| Compound | Symmetry | Theory | Result |
|---|---|---|---|
| cubic YTaRu4 | F-43m | ML-DFT (r2SCAN) | DOS at the Fermi level 0.9 per eV per atom |
| orthorhombic MgMnZn | Imma | ML-DFT (r2SCAN) | Pugh's ratio B/G 1.3 |